Machine-learning estimates, not calculations

At the ML-estimated r²SCAN level, Cd(i) diffusion in monoclinic zirconia (neutral charge state) shows a migration barrier of 2.13 eV.
According to ML-r²SCAN, Zr migration by the interstitial mechanism in ZnTe in F-43m (zinc-blende, charge +4) has a migration barrier of 1.68 eV.